# Predictions of a model fitted to DFT for known or invented materials (not simulated directly)

Within ML-DFT-r2SCAN, Fe5Pt4Cu (P4/mmm) is found to have a C_abs/V of a small sphere in water (400–700 nm) of 13 μm²/μm³.